Estimates, from a fitted model

For each compound: ML-estimated melting point [K]; ML-estimated coefficient of thermal conductivity [W/(m K)]; ML-estimated Debye temperature [K]
Ba₃SiBr₂: 1349 0.74 171
CuSi: 940 46.2 431
Y₂TaH₃O₇: 1431 1.33 452
Al1.49Sb0.51Te0.15: 1037 18.1 273
Cl₅N₇: 206 1.97 159
Co₃Ir₄S: 1701 14.9 323
OsFe: 2272 57 450
SiNiMo: 1857 8.7 508
SmXe: 1013 11.6 126
Li₂BeSiSe₄: 1181 3.93 288
CaCo₁₁: 1581 32.4 412
KCl₀.₇₆Br₀.₂₄: 1003 3.68 211
Mg₃Ge₂: 1160 3.39 402
MgHg₂S₃: 1163 0.95 190
Li₂TlInF₆: 884 1.09 280
Ni3Pd5: 1596 92 327
BrPd: 759 8.1 158
CdP: 1019 2.34 257
ZrFeH6 (P-31c): 1064 4.30 579
Dy₂Co₃Re₂S₁₀: 1481 2.20 301
FeW₂: 2320 16.1 374
HfMn₃: 1780 8.7 350
SbCuP2Se6: 738 1.51 176
Rb₂HgI₄: 635 0.424 84.4
CrRhP: 1670 5.4 395
SrBi: 1368 6.3 156
Ge₂As: 895 12.0 288
GaCuAu: 835 41.1 236
K3GdCa3F12: 1251 2.10 359
ZrMg2: 1223 22.2 351
Co₁₇Ge₄: 1365 20.6 384
CaNi (P4/mmm): 1044 52 280